A fitted model's guesses:

## Na2S (Fm-3m), I_S
ML-r2SCAN+rVV10 with HSE06 band edges results
remark: further charges may be stable
transition level above valence band (+1/0): 3.42 eV

## orthorhombic Ti3B4(001) on an orthorhombic RuP2(001) substrate
ML-r2SCAN+rVV10 results
remark: this method failed a lab check
work of separation: 3.84 J/m²

## CdTe/CdTe interface on a (001) CdTe substrate
ML-HSE06+SOC results
remark: this method failed a lab check
electron barrier from the first layer into the second: 0.00 eV

## PbGeO3/NaSbO3 interface on a (001) PrScO3 substrate
an ML model of a dielectric-dependent hybrid+SOC results
remark: this method failed a lab check
hole barrier from the first layer into the second: 1.39 eV

## β-Al1.25In0.25Ga0.5O3/β-Al0.5In0.25Ga1.25O3 interface on a (−201) β-AlIn0.25Ga0.75O3 substrate
an ML model of a dielectric-dependent hybrid+SOC results
remark: this method failed a lab check
electron barrier from the first layer into the second: -0.49 eV

## Ti4Tl2C3(0001) (P-3m1)
ML-r2SCAN results
work function: 4.29 eV

## VMo2B4(001) (Immm)
ML-r2SCAN results
work function: 4.31 eV

## Bi2Te4O11(100) (Aea2)
ML-r2SCAN+rVV10 results
ionization energy: 6.11 eV